Machine-learning estimates for real and hypothetical materials (not calculations)

Ti3Zr3MnSb2 (P-62m)
functional: ML-r²SCAN
shear modulus μ: 60 GPa

MgB2C2 (Pnnm), at 300 K
functional: ML-r²SCAN
phonon thermal conductivity of the isotopically pure crystal: 52 W/m·K

BaSb2F12 (P-1), S on F's site
functional: ML-r2SCAN+rVV10 with HSE06 band edges
remark: further charges may be stable
(+/0) defect level above the top of the valence band: 3.74 eV

melt-quenched amorphous AlLaON (38.8 at.% Al, 4.8 at.% La, 38.3 at.% O and 18 at.% N)
functional: ML-r²SCAN
remark: a learned potential made the glass
static dielectric constant: 11.4

K2WO2(P2O7) (C2/c)
functional: ML-r²SCAN
CBM effective mass: 8.4 m_e

MgY2S2Se2 (C2)
functional: ML-r2SCAN+rVV10
remark: without LO-TO splitting
highest Γ-point phonon frequency: 316 cm⁻¹

SrTeS2 (Imm2), As(S)
functional: ML-HSE06
remark: further charges may be stable
(+/0) defect level above the top of the valence band: 0.37 eV

ordered Rb2.5Li0.5Sb (P63/mmc)
functional: ML-r²SCAN
r2SCAN-calculated ε_inf: 5.65

P63mc Ru7B3(0001)/P63/mmc tungsten disulfide (0001) stack
functional: ML-r2SCAN+rVV10 with HSE06 band edges
remark: this method failed a lab check
Schottky barrier to the conduction band: 0.64 eV

Ta on amorphous HfSiO4
functional: ML-r²SCAN
remark: a learned potential made the glass
unrelaxed work of separation: 2.49 J/m²

Sr2MnHfS5 (P212121), at 300 K
functional: ML-r²SCAN
phonon thermal conductivity of the isotopically pure crystal: 1.06 W/m·K

melt-quenched amorphous Si-Hf-O (cation ratio Si:Hf = 69:31)
functional: ML-r2SCAN+rVV10
remark: a learned potential made the glass
modulus of elasticity: 74 GPa

Li3AgO2 (R-3m), C(O)
functional: ML-r2SCAN with HSE06 band edges
remark: further charges may be stable
(0/-) defect level above the top of the valence band: 2.41 eV

Pd4Pt4Fe (I4/mmm)
functional: ML-r²SCAN
predicted E_gap: 0.00 eV

Sr2MgIr4Ge4 (Cmcm), Ge migration by the interstitial mechanism, path: the easiest
functional: ML-r2SCAN on a learned potential's paths
diffusion barrier: 0.58 eV

CaMoO4 (calcium molybdenum oxide) (P2/c), Ca vacancy diffusion, ion charge: 2, path: the easiest
functional: ML-r2SCAN on a learned potential's paths
diffusion barrier: 1.50 eV